Task: estimate the ML-r2SCAN+rVV10 result for orthorhombic Cu2 Na1 Se4 Ta1 [Pmc2_1] (remark: without LO-TO splitting).
Answer: maximum zone-center phonon frequency (no LO-TO splitting) 295 cm⁻¹

Task: estimate the ML-r2SCAN with HSE06's shift result for amorphous (WO3)0.913(PbO)0.062(Nb2O5)0.026 (remark: a learned potential made the glass; this method failed a lab check).
Answer: predicted Tauc gap energy E_T 4.0 eV

Task: estimate the ML model of the study of adsorption in HSE06 (starting from r2SCAN's structures) result for the (101) surface of SrAg2Au4 [I4/mmm].
Answer: HSE06 ΔE_ads(Cl) -1.3 eV

Task: estimate the ML-r2SCAN with HSE06 band edges result for a phosphorus interstitial in rhombohedral Na4 P2 Sr1 [R-3m] (remark: further charges may be stable).
Answer: (0/-) thermodynamic transition level above the valence band edge 1.0 eV